According to ML-r2SCAN+rVV10 shifted to the HSE06 gap, Mg3YLa2As3S9 (space group P-1, triclinic) has an ideal solar cell efficiency η (thickness L = 0.5 μm, direct absorption) of 16.5 %.

At the ML-r2SCAN+rVV10 shifted to the HSE06 gap level, CeRb4S4 (space group C2/m, monoclinic) shows an ideal solar cell efficiency η (thickness L = 0.5 μm, direct absorption) of 9.6 %.

At the ML-r2SCAN+rVV10 shifted to the HSE06 gap level, HgPSeS2 (space group P-1, triclinic) shows an ideal solar cell efficiency η (thickness L = 0.5 μm, direct absorption) of 5.3 %.

According to ML-r2SCAN shifted to the HSE06 gap, InLiRb2O3 (space group C2, monoclinic) has an ideal solar cell efficiency η (thickness L = 0.5 μm, direct absorption) of 0.5 %.

At the ML-r2SCAN+rVV10 shifted to the HSE06 gap level, C4H2CsN3O4 (space group P21/c, monoclinic) shows an ideal solar cell efficiency η (thickness L = 0.5 μm, direct absorption) of 0.0 %.

According to ML-r2SCAN+rVV10 shifted to the HSE06 gap, ZnRb6S4 (space group P63mc, hexagonal) has an ideal solar cell efficiency η (thickness L = 0.5 μm, direct absorption) of 5.2 %.

According to ML-r2SCAN shifted to the HSE06 gap, AgRbSO4 (space group P31c, trigonal) has an ideal solar cell efficiency η (thickness L = 0.5 μm, direct absorption) of 0.0 %.

At the ML-r2SCAN shifted to the HSE06 gap level, ScBaF6 (space group P-1, triclinic) shows an ideal solar cell efficiency η (thickness L = 0.5 μm, direct absorption) of 9.5 %.